Q: What does ML-r2SCAN give for the (011) surface of InF$_{3}$ (space group Pnma)?
A: The isotropic part of the surface stress tensor (positive for tension) is 0.22 N/m.

Task: estimate the ML-r2SCAN result for the (110) surface of ZnTe.
Answer: isotropic part of the surface stress tensor (positive for tension) 0.29 N/m

Q: What does ML-r2SCAN give for the (001) surface of Cu$_{4}$Ge$_{3}$ (space group I4/mmm)?
A: The isotropic part of the surface stress tensor (positive for tension) is 1.12 N/m.

Task: estimate the ML-r2SCAN result for the (01$\bar{1}$2) surface of Al$_{2}$SrAs$_{2}$ (space group R$\bar{3}$m).
Answer: isotropic part of the surface stress tensor (positive for tension) 0.37 N/m